Machine-learning estimates, not calculations

Mg(0001) bonded to YTaO4(010) was studied in ML-predicted r²SCAN+rVV10 (remark: this method failed a lab check: a work of adhesion's change between two substrates), where its ideal work of separation equals 0.66 J/m².